Crystal & Method & Result \\
\hline
hexagonal CdS(11$\bar{2}$0) covered by hexagonal BeO(11$\bar{2}$0) & ML-r²SCAN+rVV10 with HSE06 band edges & valence-band offset (BeO minus CdS) -2.1 eV \\
monolayer h-BN on Nb2CS2 & ML-r²SCAN+rVV10 & unrelaxed interfacial cleavage energy 0.3 J/m² \\